Estimates, from a fitted model

For each compound: ML-estimated fundamental gap [eV]; ML-estimated formation enthalpy [eV/atom]; ML-estimated modulus of compression [GPa]; ML-estimated high-frequency dielectric constant
Ba3 O3 Sm1: 0.82, -2.6, 48, 7.4
NaBiSeO: 1.09, -1.1, 49, 8.2
TlTe₃.₈Ir₂S₀.₂: 0.36, -0.30, 60, 16.9
RbAu3SO: 2.00, -0.45, 18, 5.5
CsCd₄Ga₅S₁₁.₇₆Pt₀.₂₄: 2.99, -0.9, 40, 4.97
Ca₀.₉₇Mn₀.₀₃O: 5.57, -3.3, 120, 3.45
Ba7 Cr2 In6 Ni1 O23: 2.15, -2.4, 120, 4.49
K₁.₉₆Tl₀.₀₄SeBr₆: 2.06, -1.0, 17, 4.65
SiAg₈Se₀.₆S₅.₄: 1.46, -0.27, 52, 6.9
NaNb3Sb4O12: 2.84, -2.1, 62, 5.0
Bi₀.₇Y₂.₃MnAlS₇: 1.80, -1.6, 63, 6.8
Al₀.₁Ga₀.₉N: 3.55, -0.8, 200, 4.97
CdRu₀.₄Cr₁.₆O₄: 1.94, -1.9, 190, 5.1
Ag1 Cr2 Cu1 Se4: 0.50, -0.54, 63, 11.8
In1 Nb1 O7 Pr2: 3.65, -3.1, 150, 4.63
ZnSb4S7: 1.68, -0.38, 31, 10.2